Properties predicted by machine learning.

Q: What does ML-r2SCAN+rVV10 give for Ba₂₄As₃₈Se₃₈ glass (remark: a learned potential made the glass)?
A: The tensile modulus is 24.4 GPa.

Task: estimate the ML-r2SCAN meta-GGA result for non-crystalline Fe₆₁Cr₁₁Zr₁₁P₁₇ (remark: a learned potential made the glass; the modulus is about 15% above a fully relaxed glass's).
Answer: tensile modulus 134 GPa

Q: What does ML-r2SCAN+rVV10 give for Si₀.₆₅Ca₀.₂₃Zn₀.₀₇Nb₀.₀₅O₀.₇₅₇N₀.₆₄₅ glass (remark: a learned potential made the glass)?
A: The tensile modulus is 119 GPa.

Task: estimate the ML-r2SCAN meta-GGA result for non-crystalline Co₇₈Hf₈B₁₄ (remark: a learned potential made the glass; the modulus is about 15% above a fully relaxed glass's).
Answer: tensile modulus 164 GPa

Q: What does ML-r2SCAN+rVV10 give for amorphous Ti87Sc13 oxide (remark: a learned potential made the glass)?
A: The tensile modulus is 126 GPa.

Task: estimate the ML-r2SCAN+rVV10 result for amorphous Si82Ba18 oxynitride with 52% N (remark: a learned potential made the glass).
Answer: tensile modulus 109 GPa

Q: What does ML-r2SCAN meta-GGA give for non-crystalline Au₇₄Si₂₆ (remark: a learned potential made the glass; the modulus is about 15% above a fully relaxed glass's)?
A: The tensile modulus is 64 GPa.

Q: What does ML-r2SCAN+rVV10 give for Si₀.₈₅B₀.₁₅O₀.₉₀₃N₀.₆₈₁ glass (remark: a learned potential made the glass)?
A: The tensile modulus is 130 GPa.

Task: estimate the ML-r2SCAN+rVV10 result for 55.1GeO₂·26.8In₂O₃·18.1Ta₂O₅ glass (remark: a learned potential made the glass).
Answer: tensile modulus 87 GPa

Task: estimate the ML-r2SCAN+rVV10 result for amorphous C76N24 at 2.341 g/cm³ (remark: a learned potential made the glass).
Answer: tensile modulus 265 GPa

Q: What does ML-r2SCAN+rVV10 give for 48.1B₂O₃·32.6ZrO₂·19.3MgO glass (remark: a learned potential made the glass)?
A: The tensile modulus is 73 GPa.

Task: estimate the ML-r2SCAN+rVV10 result for amorphous Se51Zn34In15 oxide (remark: a learned potential made the glass).
Answer: tensile modulus 53 GPa

Task: estimate the ML-r2SCAN+rVV10 result for amorphous C33B37N30 at 3.289 g/cm³ (remark: a learned potential made the glass).
Answer: tensile modulus 630 GPa

Task: estimate the ML-r2SCAN+rVV10 result for non-crystalline Zr (3.674 g/cm3) (remark: a learned potential made the glass).
Answer: tensile modulus 181 GPa

Task: estimate the ML-r2SCAN+rVV10 result for amorphous Zr61Y22Fe17 oxide (remark: a learned potential made the glass).
Answer: tensile modulus 128 GPa

Q: What does ML-r2SCAN+rVV10 give for amorphous Ge20Hf12As10Te58 (remark: a learned potential made the glass)?
A: The tensile modulus is 25.4 GPa.

Q: What does ML-r2SCAN+rVV10 give for La₀.₇₈Si₀.₁₁B₀.₁₁O₀.₈₂₇N₀.₄₈₆ glass (remark: a learned potential made the glass)?
A: The tensile modulus is 74 GPa.

Task: estimate the ML-r2SCAN+rVV10 result for Si₂₈C₅₇O₁₀H₅ glass (2.411 g/cm3) (remark: a learned potential made the glass).
Answer: tensile modulus 180 GPa

Q: What does ML-r2SCAN meta-GGA give for non-crystalline W₅₇Sc₃₆Au₇ (remark: a learned potential made the glass; the modulus is about 15% above a fully relaxed glass's)?
A: The tensile modulus is 111 GPa.

Q: What does ML-r2SCAN+rVV10 give for amorphous Ta55Si18Se27 (remark: a learned potential made the glass)?
A: The tensile modulus is 116 GPa.

Task: estimate the ML-r2SCAN+rVV10 result for amorphous Ge46K28Ni26 oxide (remark: a learned potential made the glass).
Answer: tensile modulus 44.0 GPa

Task: estimate the ML-r2SCAN+rVV10 result for 64.9ZnO·33.1In₂O₃·2Ga₂O₃ glass (remark: a learned potential made the glass).
Answer: tensile modulus 102 GPa

Q: What does ML-r2SCAN meta-GGA give for non-crystalline Mo₆₆Fe₃₄ (remark: a learned potential made the glass; the modulus is about 15% above a fully relaxed glass's)?
A: The tensile modulus is 157 GPa.

Task: estimate the ML-r2SCAN+rVV10 result for 60.6SnO₂·22.6In₂O₃·6.5Bi₂O₃·10.3SrO glass (remark: a learned potential made the glass).
Answer: tensile modulus 102 GPa

Q: What does ML-r2SCAN meta-GGA give for non-crystalline Co₄₉Y₂₇Fe₂₄ (remark: a learned potential made the glass; the modulus is about 15% above a fully relaxed glass's)?
A: The tensile modulus is 83 GPa.

Task: estimate the ML-r2SCAN+rVV10 result for amorphous Zr59Mg24Hf17 oxide (remark: a learned potential made the glass).
Answer: tensile modulus 139 GPa

Q: What does ML-r2SCAN+rVV10 give for amorphous Al48Ir39Zr13 oxynitride with 50% N (remark: a learned potential made the glass)?
A: The tensile modulus is 153 GPa.

Task: estimate the ML-r2SCAN+rVV10 result for amorphous Ti59Te41 oxide (remark: a learned potential made the glass).
Answer: tensile modulus 73 GPa

Task: estimate the ML-r2SCAN+rVV10 result for 51.9SiO₂·40ZnO·8.1P₂O₅ glass (remark: a learned potential made the glass).
Answer: tensile modulus 61 GPa

Task: estimate the ML-r2SCAN+rVV10 result for amorphous P78N22 at 2.815 g/cm³ (remark: a learned potential made the glass).
Answer: tensile modulus 141 GPa

Task: estimate the ML-r2SCAN+rVV10 result for amorphous Ge21Se54W25 (remark: a learned potential made the glass).
Answer: tensile modulus 38.6 GPa

Q: What does ML-r2SCAN+rVV10 give for amorphous Si79Y21 oxynitride with 36% N (remark: a learned potential made the glass)?
A: The tensile modulus is 123 GPa.